Estimated by a model fitted to DFT

formula; space group; system; theory; result
tetragonal TiSrO₃; No. 140; W_Sr–Nᵢ; surrogate hybrid DFT (HSE06); binding energy Eb (neutral pair from neutral constituents, positive means attraction) 2.2 eV
ordered Hf₀.₅Zr₀.₅O₂; No. 7; F_O–Sr_Zr, chemically ordered alloy; ML-predicted hybrid DFT (HSE06); binding energy Eb ((F_O-Sr_Zr)¹⁺ formed from F_O¹⁺ + Sr_Zr⁰, positive means attraction) 0.54 eV
4H-SiC; P63mc; interstitial Ni next to interstitial vanadium (V, which isn't a vacancy); ML-hybrid DFT (HSE06); binding energy Eb (neutral pair from neutral constituents, positive means attraction) 1.05 eV
ZnGaInO₄; No. 10; Sn_Ga–Sn_Zn, chemically ordered alloy; ML-predicted hybrid DFT (HSE06); binding energy Eb (p-type limit, EF = Ev, positive means attraction) -0.66 eV
diamond cubic Si; -; As_Si–Naᵢ; surrogate hybrid DFT (HSE06); binding energy Eb (neutral pair from neutral constituents, positive means attraction) 0.09 eV
zinc-blende InP; -; v_P–Nᵢ; ML-hybrid DFT (HSE06); binding energy Eb (neutral pair from neutral constituents, positive means attraction) 2.43 eV
cubic Y₂O₃; No. 206; C_Y–F_O; estimated hybrid DFT (HSE06); binding energy Eb ((C_Y-F_O)³⁻ formed from C_Y³⁻ + F_O⁰, positive means attraction) 2.01 eV
wurtzite AlN; P63mc; Sr on Al's site next to interstitial Co; ML-estimated hybrid DFT (HSE06); binding energy Eb ((Sr_Al-Coᵢ)¹⁺ formed from Sr_Al¹⁻ + Coᵢ²⁺, positive means attraction) 1.6 eV
3C-GaP; -; C_P–Niᵢ; ML-predicted hybrid DFT (HSE06); binding energy Eb (neutral pair from neutral constituents, positive means attraction) 1.28 eV
baddeleyite-type HfO₂; -; C_Hf–Lu_Hf; estimated hybrid DFT (HSE06); binding energy Eb ((C_Hf-Lu_Hf)¹⁻ formed from C_Hf⁰ + Lu_Hf¹⁻, positive means attraction) 0.48 eV
wurtzite GaN; P63mc; W on Ga's site next to a vacancy of N; surrogate hybrid DFT (HSE06); binding energy Eb ((W_Ga-v_N)¹⁻ formed from W_Ga⁰ + v_N¹⁻, positive means attraction) 2.42 eV
cubic diamond (C); -; P_C–Hᵢ; surrogate hybrid DFT (HSE06); binding energy Eb ((P_C-Hᵢ)²⁺ formed from P_C¹⁺ + Hᵢ¹⁺, positive means attraction) -1.22 eV
MgO; No. 225; B_Mg–Sn_Mg; estimated hybrid DFT (HSE06); binding energy Eb ((B_Mg-Sn_Mg)²⁻ formed from B_Mg¹⁻ + Sn_Mg¹⁻, positive means attraction) 1.98 eV
B3 AlAs; -; Lu_Al–v_Al; estimated hybrid DFT (HSE06); binding energy Eb (neutral pair from neutral constituents, positive means attraction) 0.33 eV
zincite (ZnO); -; As_Zn–v_O; surrogate hybrid DFT (HSE06); binding energy Eb ((As_Zn-v_O)¹⁺ formed from As_Zn¹⁺ + v_O⁰, positive means attraction) 0.7 eV
copper(I) oxide; Pn-3m, No. 224; Cu-site B next to Mn at an interstitial site; surrogate hybrid DFT (HSE06); binding energy Eb (p-type limit, EF = Ev, positive means attraction) -0.86 eV